These notes report only estimates from a machine-learned model of what the named methods would give, not calculations or measurements. Some random noise has been added.

If ML-r2SCAN is used for Co-ended CoSi(111) (FeSi structure) covered first with 3.0e14 N atoms per square centimetre and then with Cu3Au(111) (remark: not checked against measurements), the resulting work of separation after relaxation is 1.82 J/m².
At the ML-HSE06 level, the pair binding energy (energy of the isolated neutral defects minus that of the neutral pair) for the 1NN complex of the Li_i defect with an extra S atom between lattice sites in ZnO (P63mc) is 2.23 eV.
Density functional theory with ML-HSE06 puts the defect-defect binding energy for silicon with the Ge_Si substitutional defect sitting right next to one Te atom in place of a host Si atom (remark: all defects neutral) at 0.5 eV.
Modelling the Cu(111)-on-monoclinic tungsten trioxide-type WO3(010) interface carrying 9.0 atoms of O per square nanometre (remark: this method failed a lab check: a work of adhesion's change between two substrates) with ML-r2SCAN+rVV10, one finds that the relaxed work of separation (impurity left on the energetically preferred surface) is 0.3 J/m2.
In ML-r2SCAN+rVV10, the work of separation (relaxed separated slabs minus the joined interface, per unit area, with the impurity on its preferred side) associated with C-ended ζ-Fe2N-type W2C(110) coated with Ru(0001), with 13.4 atoms/nm² of O at the boundary (remark: this method has passed no lab check, and failed one on pairs that react) is about 1.7 J/m².
In the ML-HSE06 description of silicon containing a single O interstitial and the Ag interstitial as nearest neighbours, the neutral binding energy (referenced to the two isolated neutral defects, positive if pairing is favoured) is 0.18 eV.
According to ML-HSE06, the stepwise interstitial binding energy for the Zn2V cluster in Ge with the C_i defect attached (remark: all defects neutral) equals about 4.2 eV.
The ML-HSE06 number for the stepwise interstitial binding energy of the defect in germanium made by adding S at an interstitial site to a vacant site bordered by three In in substitutional positions (remark: all defects neutral) is 4.12 eV.
The ML-HSE06 functional places the pairing energy (isolated neutral defects minus neutral pair, positive if bound) for the defect formed when a single Zn vacancy captures an interstitial Cl atom in zinc-blende ZnS at about 3.4 eV.
According to ML-r2SCAN+rVV10, the film-substrate work of separation (including relaxation, with the impurity remaining on the surface where it is more stable) for Ru(0001) bonded to In2O3(0001) (corundum structure) with a sheet density of 1.1e15 F atoms per cm² in between (remark: this method failed a lab check: a work of adhesion's change between two substrates) equals 0.9 J/m².
ML-HSE06 predicts the incremental interstitial binding energy for the Ag_i defect trapped by the vacancy-dopant cluster N3V in silicon (remark: all defects neutral) to be 3.3 eV.
The ML-r2SCAN relaxed separation energy per unit area for Cr(110) on tungsten carbide-type TaN(10-10) with 3/4 ML of P between them (remark: not checked against measurements) is 0.6 J/m2.
Result for the first-neighbour pair formed by Cr substituting for Si and an interstitial Cu atom in SiGe, ML-HSE06 level, binding energy (cost of moving the two defects far apart, all species neutral): 2.0 eV.
